Compound & Symmetry & Case & Theory & Result \\
\hline
PtNi$_{4}$Np & #216 & - & ML-DFT-r2SCAN & absorption of a small sphere in water (700 to 1350 nm) 3.62 μm²/μm³ \\
Y8La9 & P4/nmm & - & ML-DFT-r2SCAN & states at the Fermi level 1.03 per eV per atom \\
LaK$_{3}$Si$_{2}$O$_{7}$ & #194 & - & ML-DFT-r2SCAN & Debye temperature 422 K \\
Zn3UO6 & P21/c & - & ML-r²SCAN shifted to the HSE06 gap & onset of direct absorption at 10 per μm 4.32 eV \\
ZrTh$_{5}$Se$_{4}$ & #139 & - & ML-DFT-HSE06 & estimated band gap with spin-orbit coupling 0.00 eV \\
Ga$_{5}$As$_{3}$Se$_{3}$ & #217 & - & ML-r²SCAN+rVV10 and r²SCAN & largest longitudinal g 21 mV m/N \\
Mo2Ir3B5 & R-3c & - & ML-DFT-r2SCAN & permittivity at 633 nm (ε2) 23.4 \\
Al$_{3}$Ir$_{2}$Y & #63 & - & ML-DFT-r2SCAN & rms Fermi velocity 5.76 ×10⁵ m/s \\
Mg2Cu16BiPd5 & Fm-3m & - & ML-DFT-r2SCAN & colour CIELAB (L*) 83.1 \\
Sn$_{9}$Ta$_{6}$S$_{8}$ & #155 & - & ML-DFT-r2SCAN & density 7.74 g/cm³ \\
ReLi$_{3}$Na$_{2}$KH$_{13}$ & #160 & - & ML-DFT-r2SCAN & electron mass (in the ab plane) 1.56 m_e \\
Sn$_{2}$MgCu$_{3}$ & #72 & - & ML-DFT-r2SCAN & highest plasma frequency 6.85 eV \\
U$_{3}$ThRb$_{2}$O$_{12}$ & #166 & - & ML-DFT-r2SCAN & distance to the next valence band 0.132 eV \\
Ba3AcY6InO24 & R-3c & at 300 K & ML-DFT-r2SCAN & isochoric heat capacity 2.41 MJ/(m³ K) \\
TmNaK$_{2}$Cl$_{6}$ & #14 & - & ML-r²SCAN+rVV10 & hole density of states mass 11.7 m_e \\
Ni$_{3}$CaDy$_{5}$H$_{18}$ & #119 & - & ML-DFT-r2SCAN & Young's modulus 135 GPa \\